Estimates from a network trained on simulations for real and hypothetical materials (not simulated directly).

When P42/mnm MgF2(100) on F-43m CuBr(110) is calculated with ML-r2SCAN+rVV10 with HSE06 band edges, the valence band discontinuity ΔE_v (positive if higher in MgF2) is -5.7 eV.